{"formula": "triclinic Ba4ScInSn2S11", "sg": "P-1", "xc": "ML-r²SCAN+rVV10 and HSE06", "static relative permittivity": 15.1}
{"formula": "orthorhombic NbV2SnPd2O12", "sg": "Pca21", "xc": "ML-HSE06", "estimated VBM–CBM gap [eV]": 1.04}